Surrogate-model predictions

Pm-3m BaSnO3(110) on P21/c As2Se3(010) was studied in ML-predicted r²SCAN+rVV10, where its work of separation equals 0.7 J/m².
Within ML-predicted r²SCAN+rVV10, orthorhombic PdGe(111) covered by hexagonal Nb2GaC(0001) is found to have a work of separation of 4 J/m².
I4/mmm Gd2BiO2(001) on F-43m TiNiSn(100) was studied in ML-predicted r²SCAN+rVV10 (remark: this method failed a lab check: work of separation), where its work of separation equals 2.2 J/m².
Within ML-predicted r²SCAN+rVV10, orthorhombic CaH2(011) covered by orthorhombic BaZnOS(010) is found to have a work of separation of 0.5 J/m².
Within ML-predicted r²SCAN+rVV10, hexagonal LaBr3(11-20) covered by hexagonal Tc(0001) (remark: this method failed a lab check: work of separation) is found to have a work of separation of 0.6 J/m².
I4/m Ti4O5(101) on C2/m SrBi2O4(100) was studied in ML-predicted r²SCAN+rVV10 (remark: this method failed a lab check: work of separation), where its work of separation equals 1.8 J/m².
Within ML-predicted r²SCAN+rVV10, the interface between Au(111) and Si-terminated Mo3Si(110) (remark: this method has passed no lab check, and failed one on pairs that react) is found to have a work of separation of 2.6 J/m².
P6/mmm LaCu2(10-11) on P4/mmm MnPd(001) was studied in ML-predicted r²SCAN+rVV10, where its work of separation equals 2.7 J/m².
Within ML-predicted r²SCAN+rVV10, hexagonal NdGa2(10-11) covered by TaN(10-10) [P-6m2] is found to have a work of separation of 1.9 J/m².
Within ML-predicted r²SCAN+rVV10, orthorhombic AlGaN2(100) [wurtzite (11-20)] covered by hexagonal Zr5Si3(10-10) (remark: this method failed a lab check: work of separation) is found to have a work of separation of 3 J/m².
the interface between Li(110) and MgCO3(10−14) was studied in ML-predicted r²SCAN+rVV10 (remark: this method failed a lab check: a work of adhesion's change between two substrates), where its work of separation equals 0.7 J/m².
orthorhombic Ca2Sn(001) covered by hexagonal Ni3N(11-21) was studied in ML-predicted r²SCAN+rVV10 (remark: this method failed a lab check: work of separation), where its work of separation equals 2.3 J/m².
Within ML-predicted r²SCAN+rVV10, TaN(10-10) [P-62m] covered by fcc Rh(100) is found to have a work of separation of 4.7 J/m².
Within ML-predicted r²SCAN+rVV10, R3m NiS(11-20) on Fm-3m PbF2(111) (remark: this method failed a lab check: work of separation) is found to have a work of separation of 0.5 J/m².
cubic Ag2O(110) covered by rhombohedral AlF3(10-14) was studied in ML-predicted r²SCAN+rVV10, where its work of separation equals 0.8 J/m².
Within ML-predicted r²SCAN+rVV10, Mg(0001) on Mg-ended KMgF3(001) (cubic perovskite structure) (remark: this method failed a lab check: a work of adhesion's change between two substrates) is found to have a work of separation of 0.3 J/m².
Within ML-predicted r²SCAN+rVV10, cubic CdTe(111)B covered by trigonal Ta2C(0001) (remark: this method failed a lab check: work of separation) is found to have a work of separation of 2.5 J/m².
Within ML-predicted r²SCAN+rVV10, P63/mmc Mg(10-10) on R-3m KPrTe2(10-14) (remark: this method failed a lab check: work of separation) is found to have a work of separation of 0.5 J/m².
Within ML-predicted r²SCAN+rVV10, pyrochlore Gd2Ti2O7(110) covered by β-W(110) (remark: this method failed a lab check: work of separation) is found to have a work of separation of 2 J/m².
β-TeO3(01-12) covered by orthorhombic Mo2C(010) was studied in ML-predicted r²SCAN+rVV10 (remark: this method failed a lab check: work of separation), where its work of separation equals 4.9 J/m².
Within ML-predicted r²SCAN+rVV10, C49 ZrSi2(010) covered by orthorhombic Ir2Si(010) is found to have a work of separation of 4.9 J/m².
Within ML-predicted r²SCAN+rVV10, orthorhombic LaYO3(100) covered by cubic V3Sb(110) (remark: this method failed a lab check: work of separation) is found to have a work of separation of 2.4 J/m².
Within ML-predicted r²SCAN+rVV10, trigonal Sc2C(0001) covered by cubic CoGa(111) is found to have a work of separation of 3.6 J/m².
hexagonal MgTe(10-10) covered by rhombohedral Bi2Te3(0001) was studied in ML-predicted r²SCAN+rVV10, where its work of separation equals 0.3 J/m².
cubic PbTe(100) covered by orthorhombic Te2SO7(010) was studied in ML-predicted r²SCAN+rVV10, where its work of separation equals 0.2 J/m².
cubic CoSi(100) covered by hexagonal Zr(10-10) was studied in ML-predicted r²SCAN+rVV10, where its work of separation equals 4.1 J/m².
Within ML-predicted r²SCAN+rVV10, cubic BeS(110) covered by orthorhombic CrB(010) (remark: this method failed a lab check: work of separation) is found to have a work of separation of 1.8 J/m².
orthorhombic RuP2(001) covered by α-W(110) was studied in ML-predicted r²SCAN+rVV10 (remark: this method failed a lab check: work of separation), where its work of separation equals 4 J/m².
Within ML-predicted r²SCAN+rVV10, cubic Nb3Al2C(100) covered by cubic Mo3Ge(110) is found to have a work of separation of 4.9 J/m².
Within ML-predicted r²SCAN+rVV10, rhombohedral IrF3(01-12) covered by cubic TaN(100) (remark: this method failed a lab check: work of separation) is found to have a work of separation of 2.6 J/m².
Sb(0001) on PdSi(011) (MnP structure) was studied in ML-predicted r²SCAN+rVV10 (remark: this method has passed no lab check, and failed one on pairs that react), where its work of separation equals 0.9 J/m².
cubic K2PdCl6(110) covered by hexagonal PtSb(10-11) was studied in ML-predicted r²SCAN+rVV10 (remark: this method failed a lab check: work of separation), where its work of separation equals 0.9 J/m².